Output of a DFT surrogate for known or invented materials (not first-principles results)

We ran ML-hybrid DFT (HSE06) on La6IrCl11 (C2/m) and found that its estimated band gap E_g is 0.9 eV.
We ran ML-DD-r²SCANH with spin-orbit coupling on Ba16Cd3HgO20 (P3m1) and found that its estimated band gap E_g is 3.5 eV.
When pyrite-type magnesium peroxide is calculated with ML-GW (G0W0 from r²SCAN), the estimated band gap E_g is 8.2 eV.
When SrLaAgTe2Se (Cmcm) is calculated with ML-hybrid DFT (HSE06), the estimated band gap E_g is 1.7 eV.
We ran ML-hybrid DFT (HSE06) on NaSrAlF6 (#150) and found that its estimated band gap E_g is 9.4 eV.
When Ho8Pd9Se12 (#122) is calculated with ML-hybrid DFT (HSE06) (remark: 4f levels left out), the estimated band gap E_g is 1.1 eV.
We ran ML-hybrid DFT (HSE06) on CuNi2Mn3O8 (#160) and found that its estimated band gap E_g is 0.5 eV.
When K2NaCrBr6 (#164) is calculated with ML-hybrid DFT (HSE06), the estimated band gap E_g is 3.1 eV.